Output of a DFT surrogate for materials that may not exist:

[ML-r2SCAN+U] triclinic LiMn(SO3)2 (P-1, no. 2): zone-center wavenumber ν_LO of the highest longitudinal mode = 1187 cm-1
[ML-r2SCAN+U] orthorhombic Sc4Cr6Ge5O25 (Fdd2, no. 43): zone-center wavenumber ν_LO of the highest longitudinal mode = 840 cm-1
[ML-r2SCAN+rVV10] orthorhombic RbSeCN (Pnma, no. 62): zone-center wavenumber ν_LO of the highest longitudinal mode = 2171 cm-1
[ML-DFT-r2SCAN] Ba4Ti3Si3O16 (P21212): zone-center wavenumber ν_LO of the highest longitudinal mode = 1083 cm-1
[ML-DFT-r2SCAN] monoclinic KOH (potassium hydroxide) (P2_1/c, no. 14): zone-center wavenumber ν_LO of the highest longitudinal mode = 3778 cm-1
[ML-DFT-r2SCAN] Be2Zn3Hg3Se8 (P-1): zone-center wavenumber ν_LO of the highest longitudinal mode = 504 cm-1
[ML-DFT-r2SCAN] monoclinic Cs4MgCdPb2 (C2/m, no. 12): zone-center wavenumber ν_LO of the highest longitudinal mode = 261 cm-1
[ML-DFT-r2SCAN] hexagonal Sm3NiTlS7 (P6_3, no. 173): zone-center wavenumber ν_LO of the highest longitudinal mode = 349 cm-1
[ML-DFT-r2SCAN] Rb2Na2In2PH7 (P-1): zone-center wavenumber ν_LO of the highest longitudinal mode = 1620 cm-1
[ML-DFT-r2SCAN] orthorhombic K2WTeO7 (Ama2, no. 40): zone-center wavenumber ν_LO of the highest longitudinal mode = 945 cm-1
[ML-DFT-r2SCAN] tetragonal HoSrSbO (P4/nmm, no. 129): zone-center wavenumber ν_LO of the highest longitudinal mode = 498 cm-1
[ML-r2SCAN+rVV10] Rh2GeS5 (C2): zone-center wavenumber ν_LO of the highest longitudinal mode = 421 cm-1